Properties predicted by machine learning for real and hypothetical materials (not simulated directly)

[ML-HSE06 hybrid DFT] amorphous silicon aluminum oxynitride (Al/(Si+Al) = 0.26, N/(N+O) = 0.07) (remark: a learned potential made the glass): estimated energy gap including band tails = 5.31 eV
[ML-r2SCAN meta-GGA] Cs2LaPd5As2 [Cmcm]: formation energy from the elements = -0.65 eV atom⁻¹
[ML-r2SCAN with HSE06's shift] amorphous W0.71Al0.14Bi0.15O2.56 (remark: a learned potential made the glass; this method failed a lab check): estimated optical band gap E_g from the Tauc plot = 4.07 eV
[ML-r2SCAN+rVV10] cubic BaO(100)/trigonal SiO2(10-11) stack, fit 2 (remark: this method failed a lab check): work of separation per unit area = 2.23 J/m^2
[ML-r2SCAN+rVV10 with HSE06 band edges] Cd3O2S [Cc], Gd atom occupying a Cd lattice site, in the growth that favours it most (remark: further charges may be stable): formation energy ΔE_f with the Fermi level at the center of the bandgap = -0.42 eV
[ML-r2SCAN+U+rVV10] LiMo6Cl13 [P-1]: hole effective mass m_h* = 14.3 m_e
[ML-r2SCAN+rVV10] bilayer HfSiTe (remark: this method failed a lab check): separation energy per unit area = 0.442 J/m^2
[ML-r2SCAN meta-GGA] Sc3Nb12Cd3RhC13 [P3m1]: bulk modulus K = 198 GPa
[ML-r2SCAN meta-GGA] Cu(Au) alloy at 550 K: grain-boundary segregation free energy ΔG_seg = -0.33 eV
[ML-r2SCAN+rVV10] amorphous Y0.66La0.34O1.5 (remark: a learned potential made the glass): ΔE_form = -3.74 eV atom⁻¹
[ML-r2SCAN meta-GGA] (312) Au6MoSi surface [P4/mmm]: workfunction = 4.92 eV
[ML-r2SCAN meta-GGA] Rb2Hf(PO4)2 [P-3]: hole effective mass m_h* = 15.1 m_e
[ML-HSE06 + spin-orbit coupling] In0.9375Ga0.0625As0.5625P0.4375–Al0.75Ga0.25P0.3125Sb0.6875 heterointerface on InP(001) (remark: this method failed a lab check): CBO (second layer relative to the first layer) = 0.85 eV
[ML-r2SCAN meta-GGA] Sr3EuRu2O9 [P63/mmc]: plasma frequency = 0.52 eV
[ML-HSE06 hybrid DFT] ZnWSiN4 [P4122], vacant N site (remark: further charges may be stable): E(0/−1) - E_VBM = 1.98 eV
[ML-HSE06 + spin-orbit coupling] In0.4375Al0.5625As0.25P0.75–In0.0625Al0.9375As0.5625Sb0.4375 heterointerface on GaAs(001) (remark: this method failed a lab check): CBO (second layer relative to the first layer) = -0.08 eV